Within ML-HSE06+D3, MgAg$_{2}$SiS$_{4}$ (Pc, #7) is found to have an estimated band-gap energy of 3.2 eV.
Within ML-HSE06 hybrid DFT, La$_{12}$Ga$_{11}$Fr (C2, #5) is found to have an estimated band-gap energy of 0.0 eV.